Properties predicted by machine learning:

Task: estimate the ML-DFT (r2SCAN) result for C3 Cl2 Rb6 (Pbca).
Answer: r2SCAN-BTE orientationally averaged lattice thermal conductivity at room temperature in the isotopically pure limit 0.49 W m-1 K-1

Q: What does ML-r2SCAN+rVV10 give for Li2 Sc2 Se4 Te1 Zn1 (R3̄m) (temperature: 300)?
A: The r2SCAN-BTE orientationally averaged lattice thermal conductivity at room temperature in the isotopically pure limit is 3.5 W m-1 K-1.

Q: What does ML-r2SCAN+rVV10 give for Al1 Na1 Sb4 (Pnma) (temperature: 300)?
A: The r2SCAN-BTE orientationally averaged lattice thermal conductivity at room temperature in the isotopically pure limit is 0.93 W m-1 K-1.

Task: estimate the ML-r2SCAN+rVV10 result for Cd5 S4 Se1 (P2₁) (T/K = 300).
Answer: κ_lat without phonon-isotope scattering 6.3 W m-1 K-1

Task: estimate the ML-r2SCAN+rVV10 result for Mg2 S7 Se9 Zn14 (I4̄).
Answer: r2SCAN-BTE orientationally averaged lattice thermal conductivity at room temperature in the isotopically pure limit 12.8 W m-1 K-1

Q: What does ML-DFT (r2SCAN) give for Ba6 Cu6 Pb3 S32 Sb2 Sn6 Sr3 (R3)?
A: The r2SCAN-BTE orientationally averaged lattice thermal conductivity at room temperature in the isotopically pure limit is 0.40 W m-1 K-1.

Q: What does ML-r2SCAN+rVV10 give for Au2 Ba1 S1 Se3 Sn1 (P1)?
A: The r2SCAN-BTE orientationally averaged lattice thermal conductivity at room temperature in the isotopically pure limit is 0.83 W m-1 K-1.

Task: estimate the ML-DFT (r2SCAN) result for barium indium niobate (P2₁/c).
Answer: r2SCAN-BTE orientationally averaged lattice thermal conductivity at room temperature in the isotopically pure limit 3.10 W m-1 K-1

Task: estimate the ML-DFT (r2SCAN) result for As12 Ge1 In8 S8 Se2 Zn2 (P2₁) (T/K = 300).
Answer: κ_lat without phonon-isotope scattering 3.6 W m-1 K-1

Q: What does ML-r2SCAN+rVV10 give for Be5Te3O2 (I-4m2)?
A: The r2SCAN-BTE orientationally averaged lattice thermal conductivity at room temperature in the isotopically pure limit is 27.2 W m-1 K-1.

Task: estimate the ML-DFT (r2SCAN) result for Ag2 Ge1 Te4 Zn1 (I4̄).
Answer: r2SCAN-BTE orientationally averaged lattice thermal conductivity at room temperature in the isotopically pure limit 1.38 W m-1 K-1

Q: What does ML-DFT (r2SCAN) give for barium magnesium tungstate (P6₃mc) (T/K = 300)?
A: The κ_lat without phonon-isotope scattering is 4.0 W m-1 K-1.

Q: What does ML-DFT (r2SCAN) give for Ca3SnO3Te (Pmn21) (at 300 K)?
A: The κ_lat without phonon-isotope scattering is 3.07 W m-1 K-1.

Task: estimate the ML-DFT (r2SCAN) result for BaHo2O4 (Pnma) (temperature: 300).
Answer: r2SCAN-BTE orientationally averaged lattice thermal conductivity at room temperature in the isotopically pure limit 6.1 W m-1 K-1

Q: What does ML-DFT (r2SCAN) give for herbertsmithite (Cu₃Zn(OH)₆Cl₂) (T/K = 300)?
A: The κ_lat without phonon-isotope scattering is 5.2 W m-1 K-1.

Q: What does ML-DFT (r2SCAN) give for B1 Bi2 Cs4 Te2 Zn1 (C2)?
A: The r2SCAN-BTE orientationally averaged lattice thermal conductivity at room temperature in the isotopically pure limit is 0.316 W m-1 K-1.

Q: What does ML-r2SCAN+rVV10 give for Ca2 Se4 Te4 Zr3 (Pbam) (T/K = 300)?
A: The κ_lat without phonon-isotope scattering is 1.52 W m-1 K-1.

Q: What does ML-r2SCAN+rVV10 give for NaCuSe2 (P21/c) (at 300 K)?
A: The κ_lat without phonon-isotope scattering is 1.18 W m-1 K-1.

Q: What does ML-r2SCAN+D3 give for germanium selenide (P4/nbm) (temperature: 300)?
A: The r2SCAN-BTE orientationally averaged lattice thermal conductivity at room temperature in the isotopically pure limit is 3.7 W m-1 K-1.

Task: estimate the ML-DFT (r2SCAN) result for CsAl6As5 (C2/m) (temperature: 300).
Answer: r2SCAN-BTE orientationally averaged lattice thermal conductivity at room temperature in the isotopically pure limit 2.73 W m-1 K-1

Q: What does ML-DFT (r2SCAN) give for magnesium metasilicate (P2₁/c) (T/K = 300)?
A: The κ_lat without phonon-isotope scattering is 9.0 W m-1 K-1.

Task: estimate the ML-r2SCAN+rVV10 result for Cr1 H2 O4 V1 (P2₁/c) (temperature: 300).
Answer: r2SCAN-BTE orientationally averaged lattice thermal conductivity at room temperature in the isotopically pure limit 34 W m-1 K-1

Task: estimate the ML-DFT (r2SCAN) result for Mg2 Ni1 O3 (Cmcm).
Answer: r2SCAN-BTE orientationally averaged lattice thermal conductivity at room temperature in the isotopically pure limit 29.3 W m-1 K-1

Task: estimate the ML-DFT (r2SCAN) result for Ge4 Mg1 Nb4 Ru4 Sc2 (P4̄2m) (temperature: 300).
Answer: r2SCAN-BTE orientationally averaged lattice thermal conductivity at room temperature in the isotopically pure limit 9.6 W m-1 K-1

Q: What does ML-DFT (r2SCAN) give for Ag1 Ba2 Cd2 O12 V3 (P1̄) (temperature: 300)?
A: The r2SCAN-BTE orientationally averaged lattice thermal conductivity at room temperature in the isotopically pure limit is 0.94 W m-1 K-1.

Task: estimate the ML-r2SCAN+rVV10 result for Li5Cd6SiP18 (Cc).
Answer: r2SCAN-BTE orientationally averaged lattice thermal conductivity at room temperature in the isotopically pure limit 1.80 W m-1 K-1

Task: estimate the ML-DFT (r2SCAN) result for Ca1 F6 Pd1 Zn1 (P312) (T/K = 300).
Answer: κ_lat without phonon-isotope scattering 4.2 W m-1 K-1

Task: estimate the ML-DFT (r2SCAN) result for sodium tetrathiotantalate (Fdd2) (temperature: 300).
Answer: r2SCAN-BTE orientationally averaged lattice thermal conductivity at room temperature in the isotopically pure limit 0.55 W m-1 K-1

Task: estimate the ML-DFT (r2SCAN) result for CuCdAlS3 (Cm).
Answer: r2SCAN-BTE orientationally averaged lattice thermal conductivity at room temperature in the isotopically pure limit 5.8 W m-1 K-1

Q: What does ML-DFT (r2SCAN) give for Ga4 O7 Sr1 (P6₃/m) (T/K = 300)?
A: The κ_lat without phonon-isotope scattering is 5.6 W m-1 K-1.

Task: estimate the ML-r2SCAN+rVV10 result for Al1 Ga1 Li2 Te4 (I4̄) (T/K = 300).
Answer: κ_lat without phonon-isotope scattering 6.0 W m-1 K-1

Task: estimate the ML-DFT (r2SCAN) result for Ag2 Al2 S3 Se1 (C2) (T/K = 300).
Answer: κ_lat without phonon-isotope scattering 0.82 W m-1 K-1